# Approximate values from a learned model

ML-DFT (r2SCAN) gives melt-quenched amorphous SiBaAlOxNy (Si:Ba:Al = 67:23:10, O:N = 50:50) (remark: a learned potential made the glass) a static dielectric constant of 10.